# A fitted model's guesses

ML-DD-RSH-CAM run on HfO8SrV2 (C2/m), point defect Va_O (remark: further charges may be stable) finished: charge-state transition level (+/0) referenced to the VBM = 5.41 eV
ML-r2SCANh run on As2Be3O8 (Cmce) finished: static dielectric constant = 6.6
ML-r2SCAN meta-GGA run on GaRhSb2O8 (Imm2) (remark: without LO-TO splitting) finished: ω_max(Γ) = 789 cm-1
ML-r2SCAN+rVV10 run on C5H7ZnCl2N3O3 (P-1) finished: modulus of elasticity in shear = 7.8 GPa
ML-r2SCAN+rVV10 with HSE06 band edges run on 1L WSe2 supported on In(101) (remark: this method failed a lab check) finished: Ec − EF at the interface = 0.52 eV
ML-r2SCAN+rVV10 with HSE06 band edges run on Ni(111) bonded to rock salt-structured KCl(110) finished: Ec − EF at the interface = 2.52 eV
ML-r2SCAN+rVV10 run on As (Cmce), Si in dilute solid solution finished: ΔH_sol (elemental solute reference) = 0.37 eV
ML-r2SCAN meta-GGA run on CaS6Sr (C2) finished: mean κ_lat at 300 K with no phonon–isotope scattering (r2SCAN phonon BTE) = 1.18 W/(m·K)